Surrogate-model predictions

- Pm-3m PdCu3(110) on R-3 ZnSnF6(01-12): ML-predicted r2SCAN+rVV10 (remark: this method failed a lab check: work of separation) work of separation 0.65 J/m²
- R-3c Al2O3(0001) on P21 Te2O5(100): ML-predicted r2SCAN+rVV10 work of separation 1.45 J/m²
- TaNi3(010) (Pmmn)/Ir(110) (Fm-3m) junction: ML-predicted r2SCAN+rVV10 work of separation 5.49 J/m²
- TaIr3(110) (Pm-3m)/CoAl(100) (Pm-3m) junction: ML-predicted r2SCAN+rVV10 work of separation 6.45 J/m²
- TiRe(110) (Pm-3m)/Ni3N(10-11) (P6322) junction: ML-predicted r2SCAN+rVV10 work of separation 4.85 J/m²
- C2/m Ni3Sn4(20-1) on I41/amd Sn(101): ML-predicted r2SCAN+rVV10 work of separation 1.94 J/m²
- TbMg(111) (Pm-3m)/FePt(101) (P4/mmm) junction: ML-predicted r2SCAN+rVV10 work of separation 3.15 J/m²
- Pm-3m ScAl3(110) on Pnma NdScO3(100): ML-predicted r2SCAN+rVV10 (remark: this method failed a lab check: work of separation) work of separation 2.04 J/m²
- Nb3S4(10-10) (P63/m)/SrY2O4(001) (Pnma) junction: ML-predicted r2SCAN+rVV10 (remark: this method failed a lab check: work of separation) work of separation 1.69 J/m²
- HoHg(100) (Pm-3m)/Zr(0001) (P63/mmc) junction: ML-predicted r2SCAN+rVV10 work of separation 2.92 J/m²
- Fm-3m DyH2(111) on C2/m Hf2Te(001): ML-predicted r2SCAN+rVV10 work of separation 1.27 J/m²
- TaC(100) (Fm-3m)/MgB4(101) (Pnma) junction: ML-predicted r2SCAN+rVV10 (remark: this method failed a lab check: work of separation) work of separation 2.2 J/m²
- HoMg(100) (Pm-3m)/CoCr2O4(100) (Fd-3m) junction: ML-predicted r2SCAN+rVV10 (remark: this method failed a lab check: work of separation) work of separation 4.5 J/m²
- Cu(111) (Fm-3m)/Al5C3N(0001) (P63/mmc) junction: ML-predicted r2SCAN+rVV10 (remark: this method failed a lab check: work of separation) work of separation 1.57 J/m²
- CuAl2(101) (I4/mcm)/Ba3Nb2O8(01-12) (R-3m) junction: ML-predicted r2SCAN+rVV10 (remark: this method failed a lab check: work of separation) work of separation 0.91 J/m²
- K2SnCl6(100) (Fm-3m)/CaSO4(010) (Cmcm) junction: ML-predicted r2SCAN+rVV10 work of separation 0.4 J/m²